# Neural-network predictions for known or invented materials

melt-quenched amorphous hafnium lutetium oxynitride (Hf0.86Lu0.14O0.772N0.772); ML-r2SCAN+rVV10 (remark: a learned potential made the glass); per-atom formation energy: -2.71 eV atom⁻¹
Mg0.0625Zn0.9375O/Al0.125Ga0.875N heterojunction, strained to GaN (10−10); ML-HSE06 + SOC (remark: this method failed a lab check); CBM of the second layer relative to the first layer: 0.39 eV
Cr (space group #229), dilute limit of Zn doping; ML-r²SCAN; ΔH_sol (elemental solute reference): 0.48 eV
interface between Ir (111) and ZrN (110); ML-r2SCAN+rVV10 (remark: this method failed a lab check); ideal work of separation (W_sep): 4.14 J/m²